Machine-learning estimates, not calculations

Calculations on Si substituting for O beside substitutional C on the O sublattice in alpha-quartz SiO2 (space group P3221) with ML-HSE06 (remark: shallow levels aren't counted) yield a transition level for +2/+1 relative to the VBM of 2.43 eV.